# Values estimated by a neural network for real and hypothetical materials (not calculations)

* BiFeNaO$_{6}$Ta (space group No. 146): ML-r²SCAN+U, with HSE06's ε∞ total (electronic + ionic) dielectric constant 40.6
* AgFrN$_{2}$O$_{6}$ (space group No. 12): ML-HSE total (electronic + ionic) dielectric constant 6.9